{"formula": "film of Sr(001) on B-terminated AlB2(0001)", "xc": "ML-r²SCAN+rVV10", "remark": "this method failed a lab check", "work of separation [J/m²]": 2.44}
{"formula": "film of Pt(001) on TaSi2(11−21)", "xc": "ML-r²SCAN+rVV10", "remark": "this method failed a lab check", "work of separation [J/m²]": 5.10}
{"formula": "film of Os(0001) on rutile-type TiO2(101)", "xc": "ML-r²SCAN+rVV10", "remark": "this method failed a lab check", "work of separation [J/m²]": 1.67}
{"formula": "film of Co(0001) on Nb2C(01−11)", "xc": "ML-r²SCAN+rVV10", "remark": "this method failed a lab check", "work of separation [J/m²]": 3.97}
{"formula": "film of Tl(0001) on polar orthorhombic hafnia-type HfO2(110)", "xc": "ML-r²SCAN+rVV10", "remark": "this method failed a lab check", "work of separation [J/m²]": 0.76}
{"formula": "W(110) on LaInO3(001) (orthorhombic perovskite structure)", "xc": "ML-r²SCAN+rVV10", "remark": "this method failed a lab check", "work of separation [J/m²]": 2.84}
{"formula": "film of CuPd(110) on LaInO3(001)", "xc": "ML-r²SCAN+rVV10", "remark": "this method failed a lab check", "work of separation [J/m²]": 1.60}
{"formula": "film of Na(110) on MgF2(101)", "xc": "ML-r²SCAN+rVV10", "remark": "this method failed a lab check", "work of separation [J/m²]": 0.39}
{"formula": "film of AgMg(110) on SnO(001)", "xc": "ML-r²SCAN+rVV10", "remark": "this method failed a lab check", "work of separation [J/m²]": 0.67}
{"formula": "Cu(111) on SiO2(101) (α-cristobalite structure)", "xc": "ML-r²SCAN+rVV10", "remark": "this method failed a lab check", "work of separation [J/m²]": 0.31}
{"formula": "CuZn(110) on Li2O(111) (antifluorite structure)", "xc": "ML-r²SCAN+rVV10", "remark": "this method failed a lab check", "work of separation [J/m²]": 0.53}
{"formula": "Sc(0001) on CoO-ended PtCoO2(01−11) (delafossite structure)", "xc": "ML-r²SCAN+rVV10", "remark": "this method failed a lab check", "work of separation [J/m²]": 5.34}
{"formula": "film of Cd(0001) on Ca-terminated CaZrO3(010)", "xc": "ML-r²SCAN+rVV10", "remark": "this method failed a lab check", "work of separation [J/m²]": 0.68}
{"formula": "film of V(110) on MoN(10−11)", "xc": "ML-r²SCAN+rVV10", "remark": "this method failed a lab check", "work of separation [J/m²]": 5.23}
{"formula": "film of Sb(0001) on TiN(001)", "xc": "ML-r²SCAN+rVV10", "remark": "this method failed a lab check", "work of separation [J/m²]": 0.75}
{"formula": "Au(111) on VC(110) (rock salt structure)", "xc": "ML-r²SCAN+rVV10", "remark": "this method failed a lab check", "work of separation [J/m²]": 2.70}
{"formula": "film of Rh(111) on NiSi(210)", "xc": "ML-r²SCAN+rVV10", "remark": "this method failed a lab check", "work of separation [J/m²]": 4.30}
{"formula": "film of Re(0001) on Re-terminated ReB2(0001)", "xc": "ML-r²SCAN+rVV10", "remark": "this method failed a lab check", "work of separation [J/m²]": 5.80}
{"formula": "film of Ta(110) on Sn-terminated Zr2SnC(0001)", "xc": "ML-r²SCAN+rVV10", "remark": "this method failed a lab check", "work of separation [J/m²]": 3.55}
{"formula": "film of Co(0001) on MoN(0001)", "xc": "ML-r²SCAN+rVV10", "remark": "this method failed a lab check", "work of separation [J/m²]": 3.54}
{"formula": "film of CuAu(101) on N-terminated tungsten carbide-type TaN(10−12)", "xc": "ML-r²SCAN+rVV10", "remark": "this method failed a lab check", "work of separation [J/m²]": 1.57}
{"formula": "Hf(0001) on GeO2(0001) (quartz structure)", "xc": "ML-r²SCAN+rVV10", "remark": "this method failed a lab check", "work of separation [J/m²]": 4.22}
{"formula": "Mo(110) on N-ended TaN(10−12) (tungsten carbide structure)", "xc": "ML-r²SCAN+rVV10", "remark": "this method failed a lab check", "work of separation [J/m²]": 3.68}
{"formula": "film of Re(0001) on Ti-terminated Ti3SiC2(0001)", "xc": "ML-r²SCAN+rVV10", "remark": "this method failed a lab check", "work of separation [J/m²]": 5.25}
{"formula": "Fe(110) on Mo2N(100) (anti-anatase structure)", "xc": "ML-r²SCAN+rVV10", "remark": "this method failed a lab check", "work of separation [J/m²]": 3.97}
{"formula": "Pb(111) on Zr-ended CaZrO3(010) (orthorhombic perovskite structure)", "xc": "ML-r²SCAN+rVV10", "remark": "this method failed a lab check", "work of separation [J/m²]": 0.58}
{"formula": "film of Sc(0001) on Ta-terminated tungsten carbide-type TaN(10−12)", "xc": "ML-r²SCAN+rVV10", "remark": "this method failed a lab check", "work of separation [J/m²]": 3.72}
{"formula": "film of Na(110) on B-terminated W2B(001)", "xc": "ML-r²SCAN+rVV10", "remark": "this method failed a lab check", "work of separation [J/m²]": 1.53}
{"formula": "Pd(111) on YTaO4(010) (M′-fergusonite structure)", "xc": "ML-r²SCAN+rVV10", "remark": "this method failed a lab check", "work of separation [J/m²]": 0.83}
{"formula": "film of K(110) on BaO-terminated BaZrO3(001)", "xc": "ML-r²SCAN+rVV10", "remark": "this method failed a lab check", "work of separation [J/m²]": 0.30}
{"formula": "Os(0001) on N-ended Ti3AlN(001) (antiperovskite structure)", "xc": "ML-r²SCAN+rVV10", "remark": "this method failed a lab check", "work of separation [J/m²]": 4.15}
{"formula": "film of Os(0001) on CaF2(111)", "xc": "ML-r²SCAN+rVV10", "remark": "this method failed a lab check", "work of separation [J/m²]": 0.53}